{"compound": "NaZn2BO4", "space_group": "I-42m, tetragonal", "method": "ML-HSE06 with spin-orbit coupling where it matters, averaged at 300 K, over all directions", "HSE06 mean hole effective mass mh* [m₀]": 1.73}
{"compound": "RbAgMnCl4", "space_group": "P21/m", "method": "ML-r2SCAN+U+rVV10", "hole eff. mass [m₀]": 3.22}
{"compound": "Pb3MnSn2O9", "space_group": "P-3m1", "method": "ML-r2SCAN+U", "hole eff. mass [m₀]": 2.38}
{"compound": "K2LiVO4", "space_group": "Pm, monoclinic", "method": "ML-HSE06 with spin-orbit coupling where it matters, averaged at 300 K, over all directions", "HSE06 mean hole effective mass mh* [m₀]": 5.5}
{"compound": "Cd13TeS12", "space_group": "R-3, rhombohedral", "method": "ML-r2SCAN+rVV10", "hole eff. mass [m₀]": 0.82}
{"compound": "C3Se4S2O3", "space_group": "P-1, triclinic", "method": "ML-r2SCAN+rVV10", "hole eff. mass [m₀]": 2.18}
{"compound": "BaSrAg2P2", "space_group": "P-3m1, trigonal", "method": "ML-r²SCAN", "hole eff. mass [m₀]": 0.194}
{"compound": "Na3B3O4(OH)4", "space_group": "Cc, monoclinic", "method": "ML-r²SCAN", "hole eff. mass [m₀]": 17.7}
{"compound": "Ba5(BO3)3F", "space_group": "Pnma, orthorhombic", "method": "ML-r²SCAN", "hole eff. mass [m₀]": 6.6}
{"compound": "SmSb2O4I", "space_group": "Ibca", "method": "ML-r²SCAN", "hole eff. mass [m₀]": 0.75}
{"compound": "BaTeO3", "space_group": "C2", "method": "ML-r²SCAN", "hole eff. mass [m₀]": 4.5}
{"compound": "Ba4N2BrF", "space_group": "R-3m, rhombohedral", "method": "ML-r2SCAN+rVV10", "hole eff. mass [m₀]": 2.75}